According to ML-DFT-r2SCAN, LaSn3Mo3O15 (space group C222) has a shear modulus G of 73 GPa. According to ML-DFT-r2SCAN, monoclinic Ti(Ba$_2$O$_5$)(BaO$_4$) (space group Cc) has a shear modulus G of 29.9 GPa.